Neural-network predictions for known or invented materials.

With ML-r2SCAN meta-GGA, we obtain for Cr4Fe9Ru3 (Imm2) a bulk modulus K of 164 GPa.